Machine-learning estimates, not calculations

## C2/m CuAl(10-1) on Cmcm Ta3N5(001)
ML-r2SCAN+rVV10 results
remark: this method failed a lab check: work of separation
work of separation per unit area: 2.43 J m-2

## P-6m2 WC(10-10) on Cmcm CaAg(111)
ML-r2SCAN+rVV10 results
work of separation per unit area: 2.53 J m-2

## trigonal MgI2(0001) deposited on rhombohedral Bi2Se3(0001)
ML-r2SCAN+rVV10 results
work of separation per unit area: 0.23 J m-2

## P4/mmm TaRu(111) on Fm-3m NiSi2(110)
ML-r2SCAN+rVV10 results
work of separation per unit area: 4 J m-2

## cubic ScAl3(100) deposited on hexagonal Ru(10-10)
ML-r2SCAN+rVV10 results
work of separation per unit area: 4.4 J m-2

## Pm-3n V3Si(100) on Fm-3m NdTe(100)
ML-r2SCAN+rVV10 results
work of separation per unit area: 2.58 J m-2

## cubic LaSn3(110) deposited on rhombohedral GaF3(01-12)
ML-r2SCAN+rVV10 results
remark: this method failed a lab check: work of separation
work of separation per unit area: 1.06 J m-2

## orthorhombic Na2PtO2(010) deposited on cubic ZrO2(111)
ML-r2SCAN+rVV10 results
work of separation per unit area: 1.1 J m-2

## Pmmn Cu3Al(021) on P41212 SiO2(101)
ML-r2SCAN+rVV10 results
remark: this method failed a lab check: work of separation
work of separation per unit area: 2.09 J m-2

## rhombohedral As(0001) deposited on cubic V3Sb(110)
ML-r2SCAN+rVV10 results
work of separation per unit area: 3.92 J m-2

## cubic Sc3InN(110) deposited on tetragonal CuAu(110)
ML-r2SCAN+rVV10 results
work of separation per unit area: 2.75 J m-2

## cubic FeNi3(110) deposited on hexagonal Co(10-11)
ML-r2SCAN+rVV10 results
work of separation per unit area: 4.54 J m-2